# Output of a DFT surrogate for possibly hypothetical materials

Formula & Symmetry & Theory & Remark & Result \\
\hline
amorphous aluminum tungsten silicon oxynitride (Al0.65W0.21Si0.14O1.49N0.263) & - & ML-r²SCAN & a learned potential made the glass & static dielectric constant 9.0 \\
Cs1 Np2 O6 & R3m, #160 & ML-r2SCAN+rVV10 & - & B$_{0}$ 80 GPa \\
monolayer MoSSe (S side down) on Au(111) & - & ML-r2SCAN+rVV10 with HSE06 band edges & this method failed a lab check & Φ$_{Bn}$ 0.44 eV \\
Fm$\bar{3}$m Au(100) on Cmce KO(110), lattice match 3 & - & ML-r2SCAN+rVV10 with HSE06 band edges & this method failed a lab check & Φ$_{Bn}$ 3.06 eV \\